Surrogate-model predictions

When a pair made of an Al-on-Zr substitution and a vacant Zr site in m-O2Zr is calculated with estimated HSE06, the binding energy of the complex (> 0 is attractive) for (Al_Zr–Va_Zr)′ formed from Al_Zr′ + Va_Zr× is 0.79 eV.

When Sn on Al's site next to Zn on Al's site in theta-Al2O3 (C2/m) is calculated with estimated HSE06, the binding energy of the complex (> 0 is attractive) for (Sn_Al–Zn_Al)′′ formed from Sn_Al′ + Zn_Al′ is -0.32 eV.